Estimates, from a fitted model

# ML-estimated bulk modulus [GPa]; ML-estimated total thermal conductivity [W/(m K)]; ML-estimated volume per atom [Å³/atom]; ML-estimated formation enthalpy [eV/atom]
Nb2FeS4 = 93 3.01 17.03 -1.12
NbAg7Se6 = 46.4 0.297 22.7 -0.31
EuCoO3 = 177 5.9 10.76 -2.42
BH6N3 = 16.0 3.47 8.24 -0.44
Si2Tb6In = 63 2.41 26.3 -0.62
Ba2NF = 49.3 1.10 23.2 -1.99
HB(SnO3)2 = 119 6.1 10.72 -1.99
Ca0.05K0.95Fe2As2 = 41.1 2.80 20.4 -0.38
CaGe4Ni6 = 137 14.7 13.83 -0.45
As4H4NClO6 = 25.0 1.42 13.14 -0.98
B2CoMgSn2 [I-42d] = 117 17.1 14.60 -0.18
Ho2Au14B = 139 28.7 17.53 -0.29
Sr4Ga8Si14.7Ge0.3 [Pm-3n] = 73 7.1 20.7 -0.24
Na2SnCl6 = 13.1 1.12 26.4 -1.59
Mg0.99Sn0.01B2 = 147 105 9.67 -0.23
Gd0.7Zr0.3F3.4 = 73 2.28 13.88 -4.25